Surrogate-model predictions

HfO2 (Pca21), interstitial Co next to interstitial H by ML-estimated HSE06 (remark: shallow levels aren't counted) → (-/2-) defect level above the top of the valence band 5.11 eV
baddeleyite (ZrO2), pair made of substitutional fluorine on the oxygen site and substitutional sulfur on the oxygen site by ML-HSE06 → E_bind for (F_O–S_O)^- from F_O^0 + S_O^- (positive means attraction) 0.37 eV